Estimated by a model fitted to DFT

Bi (011̄2)/YOF (0001) by ML-estimated r2SCAN+rVV10 (remark: this method failed a lab check: work of separation) → interface separation energy 0.2 J m⁻²
Ni₃C (101̄4)/Zr₅Al₃C (101̄0) by ML-estimated r2SCAN+rVV10 → interface separation energy 4.6 J m⁻²
I4/mmm La2BiO2(101) on Cmcm FeAl6(001) by ML-estimated r2SCAN+rVV10 → interface separation energy 1.6 J m⁻²
WS₂ (0001)/Ba₂HfS₄ (110) by ML-estimated r2SCAN+rVV10 → interface separation energy 0.2 J m⁻²
Hf₂Te (100)/PdCu₃ (110) by ML-estimated r2SCAN+rVV10 → interface separation energy 2.6 J m⁻²
Ta₂Si (211)/NiB (111) by ML-estimated r2SCAN+rVV10 → interface separation energy 4 J m⁻²
Pb(001) on TaN-ended Ta2N(11−21) (ε-Fe2N structure) by ML-estimated r2SCAN+rVV10 (remark: this method has passed no lab check, and failed one on pairs that react) → work of interfacial separation per unit area 1.9 J m⁻²
Zr₂Si (101)/ZrSe₂ (0001) by ML-estimated r2SCAN+rVV10 (remark: this method failed a lab check: work of separation) → interface separation energy 1.5 J m⁻²